Properties predicted by machine learning for materials that may not exist (not calculations)

At the ML-r2SCAN+U level, the Mn2VSbN6 (0001) surface (R3) shows a surface energy per unit area of 1.06 J/m2.